Approximate values from a learned model for real and hypothetical materials

the calcium aluminum fluoride CaAl2F8 (space group P21/m) was studied in ML-r2SCANh, where its predicted band gap equals 7.71 eV.